ML estimates for real and hypothetical materials (not simulated directly).

InAlAs₂–a-Ga₀.₆Zn₀.₄O₁.₃ interface by ML-r²SCAN with hybrid band edges (remark: a learned potential made the glass; this method failed a lab check) → electron barrier -0.4 eV